Learned estimates of DFT results for possibly hypothetical materials (not simulated directly)

Calculations on TlAsNClO<sub>6</sub> in Pma2 with ML-r2SCAN yield an electron band mass of 3.2 m₀.
Calculations on NaRb2H3 in P-3m1 with ML-r²SCAN+rVV10 yield an electron band mass of 0.51 m₀.
With ML-r2SCAN, we obtain for Pr2ZrSe5 in Pnma an electron band mass of 0.76 m₀.
Calculations on Fr4TeS5 in C2/m with ML-r²SCAN+rVV10 yield an electron band mass of 0.78 m₀.